Estimates for ideal, clean interfaces

P4/mmm NbIr(101) on P63/mmc WSe2(0001) by ML-estimated r2SCAN+rVV10 (remark: this method failed a lab check: work of separation) → W_sep 1.21 J m⁻²
I4/mmm Y2BiO2(001) on Pm-3m KTaO3(100) by ML-estimated r2SCAN+rVV10 (remark: this method failed a lab check: work of separation) → W_sep 1.13 J m⁻²
C2/c Cu6Sn5(100) on Pnnm CuSe2(010) by ML-estimated r2SCAN+rVV10 → W_sep 1.15 J m⁻²
I41/amd Sn(101) on Fm-3m VH2(111) by ML-estimated r2SCAN+rVV10 → W_sep 1.15 J m⁻²
cubic ZrC(100) on a trigonal CaCd2P2(10-11) substrate by ML-estimated r2SCAN+rVV10 (remark: this method failed a lab check: work of separation) → W_sep 0.96 J m⁻²
tetragonal FePt(100) on a L12-ordered CuAu3(111) substrate by ML-estimated r2SCAN+rVV10 → W_sep 3.11 J m⁻²
Cmc21 MoP2(021) on Pm-3m TiTc(110) by ML-estimated r2SCAN+rVV10 → W_sep 3.78 J m⁻²
tetragonal Ni3P(110) on a cubic CaS(100) substrate by ML-estimated r2SCAN+rVV10 (remark: this method failed a lab check: work of separation) → W_sep 1.06 J m⁻²
hexagonal Sm(0001) on an orthorhombic WTe2(001) substrate by ML-estimated r2SCAN+rVV10 → W_sep 1.75 J m⁻²
cubic FeCo(110) on an orthorhombic HfSi2(001) substrate by ML-estimated r2SCAN+rVV10 → W_sep 3.96 J m⁻²
I4/mmm VNi3(101) on P-62m Pd2Si(10-10) by ML-estimated r2SCAN+rVV10 → W_sep 4.46 J m⁻²
face-centered cubic Al(110) on an orthorhombic CaSnO3(010) substrate by ML-estimated r2SCAN+rVV10 (remark: this method failed a lab check: work of separation) → W_sep 2.32 J m⁻²
matlockite-type NdOCl(001) on a cubic Cu3TaSe4(100) substrate by ML-estimated r2SCAN+rVV10 → W_sep 0.53 J m⁻²
P63/mmc Ti3SiC2(0001) on Pnma Bi2S3(100) by ML-estimated r2SCAN+rVV10 (remark: this method failed a lab check: work of separation) → W_sep 3.14 J m⁻²
tetragonal TiAl3(112) on a trigonal SrSb2O6(10-12) substrate by ML-estimated r2SCAN+rVV10 (remark: this method failed a lab check: work of separation) → W_sep 2.22 J m⁻²
tetragonal MnAl(001) on a tetragonal Ir3Si(001) substrate by ML-estimated r2SCAN+rVV10 → W_sep 5.21 J m⁻²
Zr-ended SrZrO3(010) (orthorhombic perovskite structure)–Ni(111) interface by ML-estimated r2SCAN+rVV10 (remark: this method failed a lab check: a work of adhesion's change between two substrates) → W_sep 1.56 J m⁻²
monoclinic TaAs2(20-1) on a tetragonal TiAl3(001) substrate by ML-estimated r2SCAN+rVV10 → W_sep 2.9 J m⁻²
P41212 Ti5Si4(100) on P213 PdGa(111) by ML-estimated r2SCAN+rVV10 → W_sep 3.82 J m⁻²
tetragonal CrO2(101) on a 3C-Ag(111) substrate by ML-estimated r2SCAN+rVV10 → W_sep 1.5 J m⁻²
CoSi(001) (FeSi structure)–V(110) interface by ML-estimated r2SCAN+rVV10 (remark: this method has passed no lab check, and failed one on pairs that react) → W_sep 4.96 J m⁻²
tetragonal MoO2(100) on a tetragonal Zr2Ni(101) substrate by ML-estimated r2SCAN+rVV10 → W_sep 3.57 J m⁻²
cubic ZrO2(110) on an orthorhombic YAlO3(001) substrate by ML-estimated r2SCAN+rVV10 → W_sep 2.09 J m⁻²
fluorite-type PtIn2(110) on an orthorhombic Ti3B4(001) substrate by ML-estimated r2SCAN+rVV10 → W_sep 2.4 J m⁻²